ML-r²SCAN+rVV10 with HSE06 band edges gives Ca<sub>2</sub>PI (0001) covered by WSe<sub>2</sub> (0001) a valence band offset of WSe<sub>2</sub> with respect to Ca<sub>2</sub>PI of 0.44 eV.

ML-r²SCAN+rVV10 predicts that SnO monolayer in contact with Sc (0001) has an unrelaxed work of separation W<sub>sep</sub> of 1.45 J/m2.

ML-r2SCAN predicts that a (010) slab of orthorhombic BIr₂Zn (#63) has a specific surface energy of 1.78 J/m2.

an ML model of the study of a defect (r²SCAN, against HSE06's band edges, with one trapped carrier's self-interaction removed) predicts that the cobalt interstitial (Co<sub>i</sub>) in Bi<sub>2</sub>MoO<sub>6</sub> (Aea2, No. 41) (remark: further charges may be stable) has a formation energy of the defect with the Fermi level at mid-gap, under growth conditions that favour it of 0.01 eV.

ML-r2SCAN gives Fe<sub>69</sub>Al<sub>5</sub>B<sub>26</sub> glass (remark: a learned potential made the glass) a formation energy per atom of -0.02 eV/atom.

ML-HSE06 predicts that an indium substitutional on cadmium (InCd) in cadmium metagermanate (CdGeO<sub>3</sub>) (C2/c, No. 15) (remark: further charges may be stable) has a (+/0) CTL above the VBM of 3.25 eV.

ML-HSE06 gives KTlRe<sub>2</sub>O<sub>8</sub> (P1, No. 1) an estimated E<sub>g</sub> of 4.79 eV.

ML-r²SCAN+rVV10 with HSE06 band edges gives Tl(0001) on ZnF2(100) (rutile structure) an n-type Schottky barrier height of 0.25 eV.

ML-HSE06 predicts that Pb<sub>5</sub>Sb<sub>3</sub>O<sub>12</sub>F (P6<sub>3</sub>/m, No. 176) has an optical dielectric constant of 4.18.

ML-HSE06+SOC gives the junction between InGaSb (18.75% In) and AlGaSb (18.75% Al) on GaSb(001) (remark: this method failed a lab check) a conduction band offset of Al<sub>0.1875</sub>Ga<sub>0.8125</sub>Sb with respect to In<sub>0.1875</sub>Ga<sub>0.8125</sub>Sb of 0.23 eV.

ML-r²SCAN with HSE06 band edges gives an arsenic substitutional on sulfur (AsS) in Co<sub>3</sub>InPbS<sub>2</sub> (R-3m, No. 166) (in the growth that favours it most) (remark: further charges may be stable) a formation energy (E<sub>F</sub> = E<sub>g</sub>/2) of 0.58 eV.

ML-r2SCAN predicts that the (12-38) surface plane of Mg<sub>2</sub>AuZn<sub>3</sub> (R-3m, No. 166) has a specific surface energy of 1.12 J/m2.

ML-r²SCAN+rVV10 with HSE06 band edges predicts that TmOI (001) contacted by HfC (100) (remark: this method failed a lab check; 4f levels left out) has an n-type Schottky barrier height of 1.23 eV.

ML-r2SCAN predicts that the (210) surface plane of Pd<sub>2</sub>MnPb (Fm-3m, No. 225) has a work function φ of 4.21 eV.

ML-r²SCAN+rVV10 with HSE06 band edges predicts that Sr (111)/fluorite-type CaF<sub>2</sub> (110) has an n-type Schottky barrier height of 1.80 eV.

ML-r2SCAN gives amorphous Nb89Zr2B6Fe3 (remark: a learned potential made the glass) a mass per unit volume of 8.11 g/cm^3.

ML-r2SCAN gives CaSiAg<sub>2</sub>Ge<sub>3</sub>Te<sub>8</sub> (P3, No. 143) an estimated E<sub>g</sub> of 0.98 eV.

ML-r2SCAN gives V<sub>5</sub>Mo<sub>4</sub>Ag (P-3, No. 147) an intraband plasma frequency of 3.58 eV.

ML-r2SCAN predicts that Ga6Sn2Mo4Pb3O28 (Cc) has an optical dielectric constant of 4.68.

ML-r2SCAN predicts that Ca<sub>2</sub>(O<sub>2</sub>)Cl<sub>2</sub> (P-3m1, No. 164) has a bulk modulus B of 20.8 GPa.

ML-r2SCAN gives the (001) surface plane of Y<sub>2</sub>CuO<sub>4</sub> (P4/ncc, No. 130) a r²SCAN adsorption energy of H<sub>2</sub>O of -1.14 eV.

an ML model of a dielectric-dependent hybrid+SOC predicts that the junction between PbHf<sub>0.75</sub>Zr<sub>0.25</sub>S<sub>3</sub> and Ba<sub>0.5</sub>Pb<sub>0.5</sub>HfO<sub>3</sub> on NaTa<sub>0.75</sub>Sb<sub>0.25</sub>O<sub>3</sub>(001) (remark: this method failed a lab check) has a conduction band offset of Ba<sub>0.5</sub>Pb<sub>0.5</sub>HfO<sub>3</sub> with respect to PbHf<sub>0.75</sub>Zr<sub>0.25</sub>S<sub>3</sub> of 0.69 eV.

ML-r²SCAN+rVV10 gives BL TaS<sub>2</sub>Cl<sub>2</sub> (remark: this method failed a lab check) a work of separation W<sub>sep</sub> of 0.228 J/m2.

ML-PBEsol gives HgGeSb2 (I-42d) a room-temperature resistivity of 59 uOhm cm.

ML-r²SCAN+rVV10 predicts that P4/nmm LaOF(101) on I-42d CuAlS2(110) (remark: this method failed a lab check) has a W<sub>sep</sub> of 1.21 J/m2.

ML-r2SCAN gives the a-SiO<sub>2</sub>/a-HfO<sub>2</sub> interface with W–C oxide interlayer (cation ratio 75:25) (remark: a learned potential made the glass; this method failed a lab check; the HfO2 is largely crystalline) a Vth change of -0.266 V.

ML-r2SCAN predicts that Bi(SeO3)Cl (P212121) has an effective hole mass of 5.2 m_0.

ML-r²SCAN with HSE06 band edges predicts that the AlSb (001)–ScNiSi interface (remark: this method failed a lab check) has an n-type Schottky barrier height of 0.85 eV.

ML-r²SCAN+rVV10 with HSE06 band edges gives CaS (100) contacted by AlB2-type YSi<sub>2</sub> (10-10) (remark: this method failed a lab check) an n-type Schottky barrier height of 1.37 eV.

ML-r2SCAN predicts that Dy<sub>9</sub>Ho<sub>2</sub>Er<sub>4</sub>S<sub>18</sub> (R3, No. 146) (remark: 4f levels left out) has an estimated E<sub>g</sub> of 0.00 eV.

ML-r²SCAN+U predicts that Hf4V4TeO21 (P1) has an estimated E<sub>g</sub> of 3.05 eV.

ML-r2SCAN predicts that a neutral missing vanadium atom (Va<sub>V</sub>) in PbV<sub>2</sub>O<sub>7</sub> (Pa-3, No. 205) (V-rich) has an E<sub>f</sub> of 11.62 eV.